Throughout this document, values are a machine-learned model's estimates of what the named functional would produce, not calculations or measurements. Some random noise has been added.

With the ML-estimated HSE06 functional, the pair stabilization energy (energy saved by combining two neutral defects into a neutral complex) for the nearest-neighbour pair of Ru at a site normally held by Si and a single C interstitial in SiGe, ordered as zinc blende (the real alloy is random) works out to 1.6 eV.
With ML-estimated HSE06, the binding energy of the added interstitial for the vanadium interstitial added to a monovacancy with four In substituted in its first shell in Ge (Fd-3m) (remark: all defects neutral) is 1.94 eV.
Applied to the W_i defect next to substitutional Mg on the Si site in SiGe, ordered as zinc blende (the real alloy is random), ML-estimated HSE06 gives the binding energy (energy released when two neutral defects form a neutral pair) as 1.70 eV.
Applied to a single Pt interstitial trapped by the vacancy-dopant cluster N4V in Ge (Fd-3m), ML-estimated HSE06 gives the interstitial binding energy (relative to the existing neutral cluster and a distant neutral interstitial, positive if bound) as 0.67 eV.
For a system consisting of a pair of adjacent defects in Si comprising a substitutional Ca atom and one S atom in an interstitial position (remark: all defects neutral), the ML-estimated HSE06 pair binding energy is 2.2 eV.
The table lists the ML-estimated HSE06 association energy (energy released on pairing, with all species neutral) for substitutional Cr on the Si site and substitutional vanadium on the Si site side by side in SiGe as 1.7 eV.
Result for the Sr-on-Si substitution immediately neighbouring vanadium occupying one Ge site in SiGe, ordered as zinc blende (the real alloy is random) (remark: all defects neutral), ML-estimated HSE06 level, defect-pair binding energy: 2.9 eV.
The predicted pairing energy (isolated neutral defects minus neutral pair, positive if bound) for the Zn_Si substitutional defect and a single Mo interstitial on neighbouring sites in Si, using ML-estimated HSE06, is about 2.4 eV.
For the Co interstitial added to the dopant-decorated vacancy S3V in germanium, the ML-estimated HSE06 interstitial binding energy (relative to the existing neutral cluster and a distant neutral interstitial, positive if bound) is 2.4 eV.
Checked the ML-estimated HSE06 binding energy of the added interstitial for the defect in Ge (Fd-3m) made by adding interstitial Na to a vacancy whose nearest neighbours include three C (remark: all defects neutral) and got about 3.67 eV.
With exchange and correlation described by ML-estimated HSE06, the interstitial trapping energy for the defect in silicon made by adding an extra vanadium atom between lattice sites to a vacancy decorated with one In on adjacent substitutional sites (remark: all defects neutral) is 2.6 eV.
As for a substitutional Hf atom immediately neighbouring a single Nb interstitial in Si, the association energy (energy released on pairing, with all species neutral) with ML-estimated HSE06 comes out at 1.15 eV.
Next is SiGe, ordered as zinc blende (the real alloy is random) with one Ru atom in an interstitial position sitting right next to one Pt atom in an interstitial position, where ML-estimated HSE06 puts the binding energy (cost of moving the two defects far apart, all species neutral) at 1.17 eV.
The ML-estimated HSE06 binding energy (drop in energy from two distant neutral defects to one neutral pair) for the 1NN complex of N on the Ge sublattice with In at a site normally held by Si in SiGe is about 2.1 eV.
This section concerns a complex of the Ag_Si substitutional defect and substitutional Sn on the Si site at nearest-neighbour separation in silicon, whose binding energy (neutral pair relative to its separate neutral parts, positive if bound) in ML-estimated HSE06 is 0.30 eV.
For the binding energy (separated minus paired, all defects neutral) of one Au atom in place of a host Si atom and an extra Cu atom between lattice sites on neighbouring sites in SiGe, ordered as zinc blende (the real alloy is random), ML-estimated HSE06 yields about 1.5 eV.
In the ML-estimated HSE06 description of SiGe with a single Si vacancy sitting right next to S substituting for Si (remark: all defects neutral), the defect-defect binding energy is 2.2 eV.
Method: ML-estimated HSE06; property: pairing energy (isolated neutral defects minus neutral pair, positive if bound); structure: Co on the Si sublattice adjacent to W on a host lattice site in silicon; value: 1.2 eV.
